Estimated by a model fitted to DFT

Formula & Functional & Remark & Ideal work of separation (W$_{sep}$) [J/m2] \\
\hline
Fm-3m YH2(111) on P21/c NdCuS2(001) & ML-predicted r2SCAN+rVV10 & this method failed a lab check: work of separation & 1.1 \\
hexagonal Nb$_2$GaC(0001)/hexagonal Ru(10$\bar{1}$0) & ML-predicted r2SCAN+rVV10 & - & 5.9 \\
hexagonal Ti$_2$AlN(0001)/monoclinic HfSe$_3$(001) & ML-predicted r2SCAN+rVV10 & this method failed a lab check: work of separation & 3.1 \\
P6/mmm HfB2(0001) on P4/mmm TiAl(001) & ML-predicted r2SCAN+rVV10 & - & 7.3 \\
monoclinic NbTe$_2$(10$\bar{1}$)/trigonal La$_2$O$_2$Se(0001) & ML-predicted r2SCAN+rVV10 & this method failed a lab check: work of separation & 0.4 \\
tetragonal Pt$_2$Si(112)/rhombohedral PtCoO$_2$(01$\bar{1}$2) & ML-predicted r2SCAN+rVV10 & - & 2 \\
cubic HfMo$_2$(110)/monoclinic Ba$_2$TiO$_4$(10$\bar{1}$) & ML-predicted r2SCAN+rVV10 & this method failed a lab check: work of separation & 2 \\
P2/c ZnWO4(110) on Fm-3m CaF2(111) & ML-predicted r2SCAN+rVV10 & - & 0.7 \\